Formula, Space group, System, Method, Remark, Result
TiOSe, "P213, no. 198", -, ML-r2SCAN+U, -, static permittivity 34
La2PdPt3Sb4, P-4m2, (101) surface, ML-r²SCAN, -, adsorption energy of HCOO by r2SCAN -2.8 eV
bilayer In2PTe2, -, -, ML-r2SCAN+rVV10, this method failed a lab check, work of separation 0.28 J/m²
Y2Ta11W12C13, "I4/mmm, no. 139", -, ML-r²SCAN, -, plasma frequency 3.6 eV
melt-quenched amorphous (Al2O3)0.385(Nb2O5)0.325(TiO2)0.291, -, -, ML-r2SCAN+rVV10, a learned potential made the glass, formation energy -3.1 eV/atom
Zn2AlGaO5, "P4/nmm, no. 129", -, ML-HSE, -, predicted band gap 3.6 eV
"InxAl1−xP (x = 0.6875)/GaP1−xSbx (x = 0.9375) heterostructure, pseudomorphic on GaAs(001)", -, -, ML-HSE06 + spin-orbit coupling, this method failed a lab check, electron barrier from the first layer into the second -0.1 eV
(1 0 0)-oriented Tl3AlCl6 surface, "Cmc21, no. 36", -, ML-r2SCAN+rVV10, -, surface energy 0.2 J/m2
CrRuAs2, "Pmn21, no. 31", -, ML-r²SCAN, -, energy of formation -0.3 eV/atom
monolayer MoSSe (S side down) on In(001), -, -, ML-r2SCAN+rVV10, -, unrelaxed work of separation 0.5 J/m²
CoSb3(110) (Im-3) covered by Ba2ZnN2(110) (I4/mmm), -, -, ML-r2SCAN+rVV10 with HSE06 band edges, -, valence offset (film less substrate) -0.9 eV
Ca4Al6O13(100) (I-43m) covered by LuTaO4(010) (P2/c), -, -, ML-r2SCAN+rVV10 with HSE06 band edges, -, valence offset (film less substrate) -1.0 eV
silver indium diphosphate, "P21/c, no. 14", O-site vacancy, ML-DD-RSH-CAM, further charges may be stable, transition level above valence band (+1/0) 3.2 eV
ZnTiN2, Pna21, Li on Zn's site, "an ML model of the study of a defect (r2SCAN, against HSE06's band edges, with one trapped carrier's self-interaction removed)", further charges may be stable, "defect's formation energy in mid-gap, under the growth that favours it 1.0 eV"
CuSn3InS5, P1, Cu vacancy, ML-DD-RSH-CAM, further charges may be stable, transition level above valence band (0/-1) 0.0 eV
"InxGa1−xP (x = 0.9375)/GaAs0.625P0.1875Sb0.1875 heterostructure, pseudomorphic on GaAs(110)", -, -, ML-HSE06 + spin-orbit coupling, this method failed a lab check, hole barrier from the first layer into the second -0.5 eV
LaNi3 on BeTe(001), -, -, ML-r2SCAN with HSE06 band edges, this method failed a lab check, electron barrier 1.2 eV
TcTi/SiO2 gate stack, -, -, ML-r²SCAN, a learned potential made the glass; this method failed a lab check, effective work function 3.9 eV
"Ge/Hg0.125Mg0.875S0.9375Te0.0625 heterostructure, pseudomorphic on GaSb(001)", -, -, ML-HSE06 + spin-orbit coupling, this method failed a lab check, electron barrier from the first layer into the second 0.7 eV
melt-quenched amorphous (SiO2)0.83(Al2O3)0.14(Y2O3)0.029, -, -, an ML model of a learned potential, -, density 2.4 g/cm³
melt-quenched amorphous Si6As27S67, -, -, ML-r2SCAN+D3, a learned potential made the glass, formation energy -0.1 eV/atom
Ag, Fm-3m, dilute Fe solute, ML-r²SCAN, -, heat of solution from its element 1.2 eV
zinc germanium arsenide, "I-42d, no. 122", As-site vacancy, ML-r2SCAN with HSE06 band edges, further charges may be stable, transition level above valence band (+1/0) 0.2 eV
LiTlZnCl4, P21/m, -, ML-HSE, -, predicted band gap 5.3 eV